{"compound": "monolayer HfSe2 on NbN(100)", "method": "ML-r2SCAN+rVV10 with HSE06 band edges", "remark": "this method failed a lab check", "electron barrier [eV]": 0.2}
{"compound": "single-layer MoSe2/Cu (111) interface", "method": "ML-r2SCAN+rVV10 with HSE06 band edges", "remark": "this method failed a lab check", "electron barrier [eV]": 0.6}